Estimates, from a fitted model

Columns: ML-estimated average atomic volume [Å^3]; ML-estimated total thermal conductivity [W m⁻¹ K⁻¹]; ML-estimated Young's modulus [GPa]; ML-estimated linear thermal expansion coefficient [10⁻⁶/K]; ML-estimated formation enthalpy [eV/atom]
NaO11Si4Ta 13.59 1.96 90 7.5 -3.0
cubic Ba2ErAsS6 [Fm-3m] 25.6 0.89 63 14.7 -1.7
Cs2TbAgBr6 35.3 0.346 24 28.2 -1.9
Sr2Cr0.8Os1.2S6 20.7 1.24 72 13.3 -1.3
Ba2H2O 20.5 1.80 49 14.8 -1.5
CsBI4O12 16.22 0.92 36 29.7 -0.78
orthorhombic CaMoAsHO5 [P2_12_12_1] 12.81 2.04 73 16.2 -2.0
PdBr2O7 [P21/c] 14.70 2.71 40 29.9 -0.11
Ga3Ag2Ru 16.02 12.6 130 15.2 -0.19
NaLi0.9Rb0.1Yb2F8 12.48 2.42 90 16.3 -3.9
NdY2BrO4 17.12 3.00 110 11.3 -3.6
Rb2Nb4Cu3O14 13.87 2.13 110 9.0 -2.3
AlInO3 10.66 13.7 270 6.6 -2.7
CaIrF6 14.96 1.72 27 24.4 -2.6
BF5I9KN3 29.4 0.73 13 34.5 -0.72
Na0.03Rb0.97InMo2O8 18.23 2.35 39 19.4 -2.0